{"formula": "Cmcm CaSO4(100)/R-3 CaSnO3(0001) heterostructure", "xc": "ML-r2SCAN+rVV10 with HSE06 band edges", "E_v(CaSO4) - E_v(CaSnO3) [eV]": -2.2}